Learned estimates of DFT results for known or invented materials (not first-principles results)

| Crystal | Space group | System | Method | Remark | (+1/0) level relative to the valence band maximum [eV] |
|---|---|---|---|---|---|
| La3YO6 | Ia-3, cubic | vacancy on the Y sublattice | ML-HSE06 hybrid DFT | further charges may be stable | 0.99 |
| CdMgAs4 | P222_1, orthorhombic | substitutional O on the As site | ML-HSE06 hybrid DFT | further charges may be stable | 0.56 |
| cobalt(II) sulfide | F-43m, cubic | S self-interstitial | ML-HSE06 hybrid DFT | further charges may be stable | 0.40 |
| CrZr7La3Ca7N19 | P-1, triclinic | vacancy on the N sublattice | ML-r2SCAN with HSE06 band edges | further charges may be stable | 1.38 |
| ScYSe3 | C2/m, monoclinic | substitutional Br on the Se site | ML-r2SCAN+rVV10 with HSE06 band edges | further charges may be stable | 1.39 |
| MgBi2Ca4Sr2SiO6 | Cmcm, orthorhombic | substitutional N on the O site | ML-r2SCAN with HSE06 band edges | further charges may be stable | 0.01 |
| Ba3NF3 | P2_1/m, monoclinic | substitutional Sm on the Ba site | ML-HSE06 hybrid DFT | further charges may be stable; 4f levels left out | 2.19 |
| Si2Se3S | Cm, monoclinic | substitutional F on the S site | ML-r2SCAN+rVV10 with HSE06 band edges | further charges may be stable | 1.00 |
| Nb2Ca10S3N12 | Pmm2, orthorhombic | vacancy on the N sublattice | ML-HSE06 hybrid DFT | further charges may be stable | 1.71 |
| strontium trisulfide | Aea2, orthorhombic | substitutional Sb on the S site | ML-DD-RSH-CAM | further charges may be stable | 0.59 |
| Ba2YSbO6 | Fm-3m | C on O's site | ML-DD-RSH-CAM | further charges may be stable | 3.67 |
| ZnSiAsP | I2_12_12_1, orthorhombic | substitutional Al on the Zn site | ML-r2SCAN with HSE06 band edges | further charges may be stable | 1.76 |
| CuCaCO3 | P2_1/c, monoclinic | N interstitial | ML-r2SCAN with HSE06 band edges | further charges may be stable | 0.70 |
| CdTe | P6422 | I on Te's site | ML-HSE06 hybrid DFT | further charges may be stable | 0.92 |
| Hf3O3As2 | Cmcm | interstitial H | ML-r2SCAN with HSE06 band edges | further charges may be stable | 0.74 |
| WZn2O4 | C2/c, monoclinic | H interstitial | ML-DD-RSH-CAM | further charges may be stable | 1.36 |